{"formula": "PdBi2 on Si(111)", "xc": "ML-r²SCAN with HSE06 band edges", "remark": "this method failed a lab check", "electron barrier [eV]": 0.65}
{"formula": "YSn3 on AlP(001)", "xc": "ML-r²SCAN with HSE06 band edges", "remark": "this method failed a lab check", "electron barrier [eV]": 0.40}